Properties predicted by machine learning for real and hypothetical materials (not first-principles results):

Crystal & Symmetry & Method & Bulk modulus B [GPa] \\
\hline
IrLa₂ & P-62m & ML-r²SCAN & 56 \\